Rough figures, taken from calculations and perturbed at random

WSe2 (P63/mmc), vanadium migration by the interstitial mechanism, bulk 2H, charge +2, unpaired electrons: 3
functional: approximate r2SCAN
remark: r2SCAN's barrier changed by -0.15 eV from the smaller supercell to the larger, so it may not be converged in the cell's size; In r2SCAN, at the lowest form or the saddle, the supercell's whole layers have slid past each other by 0.3 Å, which one atom in a real crystal can't cause, so the real barrier may differ
barrier to migration along the (0 0 1) plane: 1.55 eV

rhombohedral lanthanum aluminate (R$\bar{3}$c), Ag$_\text{i}$ diffusion, q=+2, unpaired electrons: 1
functional: approximate r2SCAN
barrier to long-range migration in three dimensions: 2.34 eV

α-quartz germanium dioxide (P3$_1$21), Pt$_\text{i}$ diffusion, q=+2
functional: approximate r2SCAN
migration barrier E$_m$ in the [0 0 1] direction: 1.19 eV

diamond-cubic carbon (Fd$\bar{3}$m), migration of the Si$_\text{C}$–V$_\text{C}$ pair, q=-2
functional: approximate r2SCAN
barrier to long-range migration in three dimensions: 7.14 eV

zinc-blende gallium antimonide (F$\bar{4}$3m), migration of the In$_\text{Ga}$–V$_\text{Ga}$ pair, q=-3
functional: approximate r2SCAN
barrier to long-range migration in three dimensions: 1.86 eV

WS2 (P63/mmc), Pd migration by the interstitial mechanism, bulk 2H, charge 0
functional: approximate r2SCAN
barrier to migration along the (0 0 1) plane: 0.44 eV

zinc-blende boron arsenide (F$\bar{4}$3m), Br$_\text{i}$ diffusion, q=-1
functional: approximate HSE06
barrier to long-range migration in three dimensions: 1.04 eV

orthorhombic yttrium fluoride (Pnma), Hf$_\text{i}$ diffusion, q=+2
functional: approximate r2SCAN
remark: At the highest saddle the closed shell isn't the lowest electronic state
migration barrier E$_m$ in the [0 1 0] direction: 1.37 eV